# A fitted model's guesses for possibly hypothetical materials

Formula & Space group & Case & Method & Remark & Result \\
\hline
Ba8Nb7O24 & P-3m1 & (0001) surface & ML-RPBE & - & adsorption energy of NH3 by RPBE -0.4 eV \\
Tl₂IAu & R3̄m, #166 & - & ML-r2SCAN+rVV10 & - & mean electron mass 0.26 m_e \\
TaSi2 on ZnO(10-10) & - & - & ML-r2SCAN with HSE06 band edges & this method failed a lab check & electron barrier -0.2 eV \\
Ba₃LiZn₂ & C2/c, #15 & - & ML-r2SCAN & - & energy of formation -0.1 eV/atom \\